Surrogate-model predictions (not first-principles results).

[ML-r2SCAN] GaLaZn2 in Amm2, No. 38: ratio of absorption cross-section to particle volume for a small sphere suspended in water at wavelengths of 400 to 700 nm = 12.4 μm²/μm³
[ML-r2SCAN] Ba8GaIn2 in P-1, No. 2: ratio of absorption cross-section to particle volume for a small sphere suspended in water at wavelengths of 400 to 700 nm = 26.4 μm²/μm³
[ML-r2SCAN] Al4Cu8La in I4/mmm, No. 139: ratio of absorption cross-section to particle volume for a small sphere suspended in water at wavelengths of 400 to 700 nm = 18.1 μm²/μm³
[ML-r2SCAN] Cd2O6RuZn in Fm-3m, No. 225: ratio of absorption cross-section to particle volume for a small sphere suspended in water at wavelengths of 400 to 700 nm = 14.8 μm²/μm³
[ML-r2SCAN] AsCa4Ge in P4/mmm, No. 123: ratio of absorption cross-section to particle volume for a small sphere suspended in water at wavelengths of 400 to 700 nm = 8.61 μm²/μm³
[ML-r2SCAN] Sr8Mg10Zn2Cu14Ag7 in Cmcm: ratio of absorption cross-section to particle volume for a small sphere suspended in water at wavelengths of 400 to 700 nm = 30.4 μm²/μm³
[ML-r2SCAN] Bi2Nb3S6 in P6_3/mcm, No. 193: ratio of absorption cross-section to particle volume for a small sphere suspended in water at wavelengths of 400 to 700 nm = 11.7 μm²/μm³
[ML-r2SCAN] PrCaCo4In2 in P4/m: ratio of absorption cross-section to particle volume for a small sphere suspended in water at wavelengths of 400 to 700 nm = 17.7 μm²/μm³
[ML-r2SCAN] FeGaSc2 in P4/mmm, No. 123: ratio of absorption cross-section to particle volume for a small sphere suspended in water at wavelengths of 400 to 700 nm = 14.6 μm²/μm³
[ML-r2SCAN] NiSn2Y6 in P-62m, No. 189: ratio of absorption cross-section to particle volume for a small sphere suspended in water at wavelengths of 400 to 700 nm = 18.2 μm²/μm³
[ML-r2SCAN] La2PdRhZn in Imm2, No. 44: ratio of absorption cross-section to particle volume for a small sphere suspended in water at wavelengths of 400 to 700 nm = 15.4 μm²/μm³
[ML-r2SCAN] Mg4PdY2 in I4/mmm: ratio of absorption cross-section to particle volume for a small sphere suspended in water at wavelengths of 400 to 700 nm = 25.4 μm²/μm³
[ML-r2SCAN+rVV10] BaLaSb in P4/nmm, No. 129: ratio of absorption cross-section to particle volume for a small sphere suspended in water at wavelengths of 400 to 700 nm = 13.7 μm²/μm³
[ML-r2SCAN] Ta3V13 in Cmcm, No. 63: ratio of absorption cross-section to particle volume for a small sphere suspended in water at wavelengths of 400 to 700 nm = 11.1 μm²/μm³
[ML-r2SCAN] AgCo2Sn4 in C2/m: ratio of absorption cross-section to particle volume for a small sphere suspended in water at wavelengths of 400 to 700 nm = 11.5 μm²/μm³
[ML-r2SCAN] BaHg2Pb2 in P4_2/mnm, No. 136: ratio of absorption cross-section to particle volume for a small sphere suspended in water at wavelengths of 400 to 700 nm = 14.6 μm²/μm³
[ML-r2SCAN] F6SbSn in Fm-3m, No. 225: ratio of absorption cross-section to particle volume for a small sphere suspended in water at wavelengths of 400 to 700 nm = 4.20 μm²/μm³
[ML-r2SCAN] InIr4Pt2 in C2/m, No. 12: ratio of absorption cross-section to particle volume for a small sphere suspended in water at wavelengths of 400 to 700 nm = 10.0 μm²/μm³
[ML-r2SCAN] Al3La2Y in Cmmm, No. 65: ratio of absorption cross-section to particle volume for a small sphere suspended in water at wavelengths of 400 to 700 nm = 13.3 μm²/μm³
[ML-r2SCAN] N4TaY3 in Cmmm, No. 65: ratio of absorption cross-section to particle volume for a small sphere suspended in water at wavelengths of 400 to 700 nm = 35.1 μm²/μm³
[ML-r2SCAN] AgCa5Mg4 in Cm, No. 8: ratio of absorption cross-section to particle volume for a small sphere suspended in water at wavelengths of 400 to 700 nm = 38.9 μm²/μm³
[ML-r2SCAN] Ba2Cu2Pd15TlY in Cmmm, No. 65: ratio of absorption cross-section to particle volume for a small sphere suspended in water at wavelengths of 400 to 700 nm = 17.1 μm²/μm³
[ML-r2SCAN] Au3Ca2Pt2 in C2/m, No. 12: ratio of absorption cross-section to particle volume for a small sphere suspended in water at wavelengths of 400 to 700 nm = 20.2 μm²/μm³
[ML-r2SCAN] CuMg3PtRhY3 in P-6, No. 174: ratio of absorption cross-section to particle volume for a small sphere suspended in water at wavelengths of 400 to 700 nm = 20.9 μm²/μm³
[ML-r2SCAN+rVV10] EuS2SeTe in P6_3/mmc, No. 194: ratio of absorption cross-section to particle volume for a small sphere suspended in water at wavelengths of 400 to 700 nm = 18.1 μm²/μm³
[ML-r2SCAN] Cu4NiPtW2 in P1, No. 1: ratio of absorption cross-section to particle volume for a small sphere suspended in water at wavelengths of 400 to 700 nm = 11.5 μm²/μm³
[ML-r2SCAN] B2IrMg in Pnma, No. 62: ratio of absorption cross-section to particle volume for a small sphere suspended in water at wavelengths of 400 to 700 nm = 13.3 μm²/μm³
[ML-r2SCAN] Bi3Nd in Pm-3m, No. 221: ratio of absorption cross-section to particle volume for a small sphere suspended in water at wavelengths of 400 to 700 nm = 12.5 μm²/μm³
[ML-r2SCAN] CaCdCu4 in F-43m, No. 216: ratio of absorption cross-section to particle volume for a small sphere suspended in water at wavelengths of 400 to 700 nm = 23.1 μm²/μm³
[ML-r2SCAN] Hf5ZrSc6C8N4 in P-3: ratio of absorption cross-section to particle volume for a small sphere suspended in water at wavelengths of 400 to 700 nm = 14.9 μm²/μm³
[ML-r2SCAN] AgBaGaSn2 in I-4m2, No. 119: ratio of absorption cross-section to particle volume for a small sphere suspended in water at wavelengths of 400 to 700 nm = 13.4 μm²/μm³
[ML-r2SCAN] Ca2NdIrO6 in Fm-3m: ratio of absorption cross-section to particle volume for a small sphere suspended in water at wavelengths of 400 to 700 nm = 5.01 μm²/μm³